Estimates, from a fitted model

For each compound: ML-estimated room-temperature thermal conductivity [W/(m K)]; ML-estimated volume per atom [Å³]; ML-estimated bulk modulus B [GPa]; ML-estimated formation energy [eV atom⁻¹]; ML-estimated thermal expansion coefficient [10⁻⁶/K]
CeSb$_{0.98}$As$_{0.02}$Se$_2$O 0.74, 23.1, 65, -1.79, 15.1
Cs$_4$SnS$_4$ 0.58, 37.4, 16, -1.29, 27.6
DySeF 3.73, 20.6, 74, -3.13, 10.7
monoclinic Cs$_2$Ti$_2$O$_5$ (C2/m, No. 12) 1.76, 18.26, 55, -2.91, 14.2
ZnGeP$_{1.7}$As$_{0.3}$ 12.8, 20.3, 78, -0.27, 6.7
NaAg3Se2 0.356, 21.9, 43, -0.42, 26.5
LaSbO$_4$ 3.84, 14.29, 110, -2.67, 8.1
Ba$_{0.94}$Sr$_{0.06}$Te$_3$ 0.74, 34.8, 27, -1.03, 18.3